* amorphous Mo55Ir31Si14 oxide: ML-r2SCAN (remark: a learned potential made the glass) static k value 11.8